# Surrogate-model predictions for materials that may not exist

With ML-HSE06+SOC, we obtain for the In0.6875Al0.3125As0.0625Sb0.9375/AlSb heterojunction, (001) orientation, at the in-plane lattice constant of In0.75Ga0.25Sb an estimated band gap of AlSb of 1.0 eV.